Estimates, from a fitted model

compound | ML-estimated Young's modulus [GPa]
Sr$_2$Ca$_2$P$_2$O | 96
B$_3$H$_3$S | 19.4
Nb6.18Pd6.82 | 202
Ti$_{0.91}$Nb$_{0.09}$C | 468
TlPt3 | 131
Sc$_{0.99}$In$_{0.01}$P | 164
Ge$_7$Ga$_6$ | 94
Ce$_{0.1}$Y$_{0.9}$S (space group Fm$\bar{3}$m) | 122